ML estimates for known or invented materials (not simulated directly):

compound; symmetry; theory; result
silver indium hafnium oxide Ag3InHfO5; P21/m; ML-r²SCAN with spin–orbit coupling; spin splitting Δ_CB 0.0 meV
Ba-Rh-Ag compound Ba4RhAg; Pmc21; ML-r²SCAN+rVV10; Debye temperature (Θ_D) 111 K
Li2SeO3; P21/c; ML-r²SCAN; refractive index 1.69
Mn2SiS2; P63/mmc; ML-r²SCAN; magnetic moment per atom 0.000 Bohr magnetons per atom